formula & symmetry & system & functional & remark & result \\
\hline
monoclinic Mn4N3 & C2/c & - & ML-r²SCAN & - & estimated band-gap energy 0.00 eV \\
monoclinic U3O7S & Pm & - & ML-r2SCAN+U & - & conduction-band effective mass 17.7 m_0 \\
orthorhombic Cr3O4 (chromium(II,III) oxide) & Cmcm & - & ML-r2SCAN+U & without LO-TO splitting & ω_max(Γ) 656 cm^-1 \\
amorphous SiO2/HfO2 with an oxide layer of 75% Nd and 25% Lu & - & - & ML-r²SCAN & a learned potential made the glass; this method failed a lab check; the HfO2 is largely crystalline & threshold-voltage change (ΔVTH) -0.497 V \\
W & Im-3m & dilute Sn solute & ML-r²SCAN & - & enthalpy of solution from the pure element 1.84 eV \\
ScRh2Cu & P42/mmc & neutral Sc vacancy, Sc-rich & ML-r²SCAN & - & formation energy 4.41 eV \\
tetragonal PuIr2Si2 & P4/nmm & - & ML-r²SCAN & - & modulus of elasticity in shear 74 GPa \\
Gd2Au4O9 & P42/mnm & - & ML-HSE06 & - & estimated band-gap energy 2.76 eV \\
amorphous Zn70Sn26Ga4 oxide & - & - & ML-r²SCAN & a learned potential made the glass & static relative permittivity 13.9 \\
amorphous Si-Y-Ta-O-N (cation ratio Si:Y:Ta = 81:13:6, N/(N+O) = 0.28) & - & - & ML-HSE06 & a learned potential made the glass & estimated electronic band gap taking tail states into account 4.14 eV \\
hexagonal BaO (barium oxide) & P63/mmc & nitrogen on the oxygen site (NO), growth conditions giving the lowest defect formation energy & ML-r2SCAN with HSE06 band edges & further charges may be stable & midgap formation energy 1.27 eV \\
Ca2Cd2SSe3 & C2 & - & ML-HSEsol & without LO-TO splitting & ω_max(Γ) 287 cm^-1 \\